Properties predicted by machine learning (not first-principles results):

compound	space group	method	product of resistivity and mean free path [×10⁻¹⁶ Ω m²]
SrCu2Pd	P6_3/mmc, no. 194	ML-r2SCAN	15.1
W2PdRh3	Pmm2, no. 25	ML-r2SCAN	8.5
Sc3AsTe2	C2/m, no. 12	ML-r2SCAN	22.1
Sc2Ti2Co	C2/m, no. 12	ML-r2SCAN	23.7
Sc5TaTi3Mo3N12	P3m1, no. 156	ML-r2SCAN	25.2
Sr2RhAu	Amm2	ML-r2SCAN	67
Sc5GeN4	I4/m, no. 87	ML-r2SCAN	24.7
LaNiH5	C2/c	ML-r2SCAN	63.3
La12Co5In	Immm, no. 71	ML-r2SCAN	37.0
NiPtNbAl	P4mm, no. 99	ML-r2SCAN	9.1
BaCa14La	P4/mmm, no. 123	ML-r2SCAN	40.2
SrCuNiN2	R-3m, no. 166	ML-r2SCAN	22.0
SrLaIr2Zn4	Amm2	ML-r2SCAN	18.7
TiCrPd5Au12	Pmn2_1, no. 31	ML-r2SCAN	20.2
AuAl6Si2	P-62m, no. 189	ML-r2SCAN	13.2
NiPd5Al2	Pbam, no. 55	ML-r2SCAN	14.4
La2RhP	Amm2	ML-r2SCAN+rVV10	86
ScTiZnAl	I-4m2, no. 119	ML-r2SCAN	38.2
La2YPdPt2Fe3	Amm2, no. 38	ML-r2SCAN	25.1
Hf6W5Cr	Immm, no. 71	ML-r2SCAN	10.5
Sb2Pd3Pt3	Immm, no. 71	ML-r2SCAN	13.4
YGa	Pmmn, no. 59	ML-r2SCAN	24.1
Nb2Te	P4/nmm	ML-r2SCAN+rVV10	24.1
LuHf2Cu4Si4	I4mm, no. 107	ML-r2SCAN	22.5